Estimates from a network trained on simulations for known or invented materials (not simulated directly):

When a neutral O monovacancy (V(O)) in rhombohedral BiAlO3 (R-3c, #167) (under oxygen-rich conditions) is calculated with ML-r2SCAN, the formation energy is 4.9 eV. When a neutral Ag monovacancy (V(Ag)) in monoclinic Cs3KAg2As2 (Pm, #6) (under silver-rich conditions) is calculated with ML-r2SCAN, the formation energy is 1.1 eV. When a neutral Rh vacancy in PtCu5Rh2 (P-4m2) (Rh-rich) is calculated with ML-r2SCAN, the formation energy is 1.0 eV. We ran ML-r2SCAN on a neutral C vacancy in Ti2SnC (P63/mmc) (C-rich) and found that its formation energy is 3.5 eV. When a neutral S monovacancy (V(S)) in rhombohedral KNaCdS2 (R32, #155) (under sulfur-rich conditions) is calculated with ML-HSE06, the formation energy is 2.8 eV. We ran ML-r2SCAN+U on a neutral Co monovacancy (V(Co)) in trigonal NaCo2F6 (P312, #149) (under cobalt-rich conditions) and found that its formation energy is 5.4 eV. When a neutral O monovacancy (V(O)) in triclinic FrNa4Ti2NbTeO12 (P1, #1) (under oxygen-rich conditions) is calculated with ML-HSE06, the formation energy is 2.1 eV. When a neutral O monovacancy (V(O)) in triclinic TiCoSbO6 (P-1, #2) (under oxygen-rich conditions) is calculated with ML-r2SCAN, the formation energy is 2.8 eV.